Machine-learning estimates, not calculations

Q: What does ML-r2SCAN+rVV10 give for cubic HoTl (110) on orthorhombic Ir2Si (100)?
A: The work of separation is 3.93 J/m².

Q: What does ML-r2SCAN+rVV10 give for P-3m1 CaCd2P2(10-11) on R-3 Y6WO12(11-20)?
A: The work of separation is 0.91 J/m².

Task: estimate the ML-r2SCAN+rVV10 result for hexagonal V2GaC (0001) on cubic RbBr (100) (remark: this method failed a lab check: work of separation).
Answer: work of separation 0.53 J/m²

Q: What does ML-r2SCAN+rVV10 give for cubic CsBr (110) on orthorhombic In4Se3 (010)?
A: The work of separation is 0.21 J/m².

Q: What does ML-r2SCAN+rVV10 give for cubic FeSi (110) on cubic CuCl (110)?
A: The work of separation is 1.34 J/m².

Task: estimate the ML-r2SCAN+rVV10 result for trigonal IrGe4 (10-11) on SiC (100) [F-43m] (remark: this method failed a lab check: work of separation).
Answer: work of separation 3.93 J/m²

Q: What does ML-r2SCAN+rVV10 give for P42/mnm ZnSb2O6(100) on Pbcn AlTaO4(010)?
A: The work of separation is 1.2 J/m².

Task: estimate the ML-r2SCAN+rVV10 result for Pnma LaGaO3(110) on Cmc21 Si2N2O(100).
Answer: work of separation 2.68 J/m²